These notes report only estimates from a machine-learned model of what the named methods would give, not calculations or measurements. Some random noise has been added.

The relaxed work of adhesion that surrogate r2SCAN+rVV10 assigns to the Pd (001)/TiO₂ (110) (rutile type) boundary decorated with F impurities at 8.5e14 cm⁻² (remark: this method failed a lab check: a work of adhesion's change between two substrates) is 1.36 J/m².
Estimated binding energy of the complex for neutral defects (energy released on pairing) for the complex formed by a Pd interstitial defect and substitutional vanadium in Si (surrogate HSE06): 1.5 eV.
The segregation energy (energy change on moving the dopant from inside the semiconductor to its most stable interface site) obtained with surrogate r2SCAN for vanadium at an interstitial site sitting between the Sc₀.₉Hf₀.₁O₁.₅₅ film and the Si (001) surface (remark: an idealized interface; a learned potential made the glass) is -0.94 eV.
For a system consisting of the NbGe₂/SiGe (110) heterointerface hosting Nb at an interstitial site (remark: an idealized interface), the surrogate r2SCAN segregation energy (best interface site versus semiconductor bulk, negative values favour pile-up) is about -2.48 eV.
This section concerns the Ni–Cu complex (Ni_Si–Cu_i) in diamond cubic elemental silicon, whose binding energy (positive if they attract) (between neutral defects) in surrogate HSE06 is about 2.2 eV.
Method: surrogate HSE06; property: complex binding energy (> 0 is attractive) for neutral defects; structure: As on O's site next to Cd on Si's site in Si2N2O (Cmc21); value: about 3.40 eV.
The table lists the surrogate HSE06 sequential binding energy (energy with which the preformed neutral cluster holds one further neutral interstitial) for the complex formed when an extra F atom between lattice sites joins the Te2V complex in diamond cubic silicon (#227) as about 2.6 eV.
The table lists the surrogate r2SCAN+rVV10 relaxed adhesion energy (work per area to split the interface, minimized over which surface keeps the impurity) for the Ti (0001)/Ti-ended Mn5Si3-type Ti₅Si₃ (101̄1) interface with an amount of B equivalent to 2/3 ML (remark: this method has passed no lab check, and failed one on pairs that react) as 4.3 J/m².
In surrogate HSE06, the Eb for neutral defects (isolated defects minus complex) associated with the Li_Si-Cr_Si associate in 4H-SiC (P63mc) is 1.5 eV.
The surrogate HSE06 number for the binding energy for neutral defects (energy released on pairing) of Co at an interstitial site neighboring W at an interstitial site in C-type yttria is 2.32 eV.
